Output of a DFT surrogate for real and hypothetical materials.

| compound | symmetry | theory | remark | result |
|---|---|---|---|---|
| molybdenum(110) on strontium oxide (110) (rock salt structure) | - | ML-r2SCAN+rVV10 | this method failed a lab check | work of separation 1.67 J/m² |
| CsLuS2O8 | C2/c | ML-r²SCAN | - | mean electron effective mass 0.71 m_e |